a-S-Ge-Te (19 at.% Ge and 6 at.% Te, balance S)
functional: ML-r2SCAN
remark: a learned potential made the glass
DC dielectric constant: 6.2

β-Al0.75In0.5Ga0.75O3/β-Ga2O3 heterojunction (substrate: β-Al0.75Ga1.25O3(010))
functional: an ML model of a dielectric-dependent hybrid + SOC
remark: this method failed a lab check
valence band offset of β-Al0.75In0.5Ga0.75O3 with respect to β-Ga2O3: 0.1 eV

orthorhombic Ca8In2SiB4 in #72
functional: ML-r2SCAN
E_f: -0.3 eV per atom

MoIr3/AlGaN2(000-1) Schottky junction
functional: ML-r2SCAN with HSE06 band edges
remark: this method failed a lab check
electron injection barrier: 2.1 eV

HfO2(111) (baddeleyite structure)–Al3Sc(111) interface
functional: ML-r2SCAN+rVV10 with HSE06 band edges
electron injection barrier: 1.4 eV

orthorhombic Cu10Re2W3O20 in #48, Zn_{Cu}
functional: ML-r2SCAN+rVV10 with HSE06 band edges
remark: further charges may be stable
(0/-1) acceptor level above the valence band: 1.7 eV

(0 0 1)-oriented tetragonal AgZn2BTe4 surface in #121, from the bulk band edges
functional: ML-HSE06
valence band maximum below the vacuum level: 5.1 eV

monoclinic Na4SrCd2Au2O8 in #14
functional: ML-r2SCAN+U
predicted E_g: 1.7 eV

As in Mo at 500 K
functional: ML-r2SCAN
Gibbs energy of GB segregation: -1.3 eV

cubic Hg(HF)2(AsF6)2 in #216
functional: ML-r2SCAN+rVV10
conduction-band effective mass: 0.9 mₑ

KDyMo2O8 in P-1
functional: ML-HSE06
electronic contribution to the dielectric constant: 3.4

TiO2-terminated BaTiO3(001) (cubic perovskite structure)–Sn(100) interface
functional: ML-r2SCAN+rVV10 with HSE06 band edges
electron injection barrier: 0.0 eV